{"compound": "a-Se-Ge (13 at.% Ge, balance Se)", "method": "ML-r2SCAN+D3", "remark": "a learned potential made the glass", "predicted band gap excluding tail states [eV]": 1.71}
{"compound": "Ni(001)/rutile-type OsO2(110)", "method": "ML-r2SCAN+rVV10", "remark": "this method failed a lab check", "work of separation W_sep [J/m²]": 2.86}
{"compound": "amorphous Sb37Ge12Se51", "method": "an ML model of a learned potential", "density [g/cm3]": 5.11}
{"compound": "β-(InxGa1−x)2O3 (x = 0.25)/β-(AlxGa1−x)2O3 (x = 0.375) heterostructure, coherently strained to (001)-oriented β-Ga2O3", "method": "an ML model of a dielectric-dependent hybrid + spin-orbit coupling", "remark": "this method failed a lab check", "ΔE_c (β-Al0.75Ga1.25O3 relative to β-In0.5Ga1.5O3) [eV]": 0.96}
{"compound": "BaIn2Po3O10", "space_group": "No. 11", "method": "ML-r2SCAN meta-GGA", "static dielectric constant": 25.2}
{"compound": "crystalline NbRe on amorphous Al2O3 with 4.5 O/nm² between them", "method": "ML-r2SCAN meta-GGA", "remark": "a learned potential made the glass; this method failed a lab check", "effective metal work function [eV]": 4.38}
{"compound": "amorphous hafnium silicon aluminum boron oxide (Hf0.47Si0.26Al0.16B0.11O1.865)", "method": "ML-r2SCAN with HSE06's shift", "remark": "a learned potential made the glass; this method failed a lab check", "predicted Tauc bandgap E_g [eV]": 5.90}
{"compound": "CsRbZnSn", "space_group": "P21/m", "method": "ML-r2SCAN meta-GGA", "effective mass of electrons [m0]": 0.76}
{"compound": "Rh(001)/wolframite-type InTaO4(010)", "method": "ML-r2SCAN+rVV10 with HSE06 band edges", "φ_Bn [eV]": 2.00}
{"compound": "MgCr4N5", "space_group": "No. 71", "system": "(001) surface", "method": "ML-r2SCAN meta-GGA", "vacuum work function [eV]": 3.81}
{"compound": "Sn(100) [I4_1/amd] on top of CaB2O4(001) [Pbcn]", "method": "ML-r2SCAN+rVV10 with HSE06 band edges", "remark": "this method failed a lab check", "φ_Bn [eV]": 3.35}
{"compound": "crystalline Tc3Ta on amorphous HfO2", "method": "ML-r2SCAN meta-GGA", "remark": "a learned potential made the glass", "unrelaxed W_ad [J/m²]": 2.77}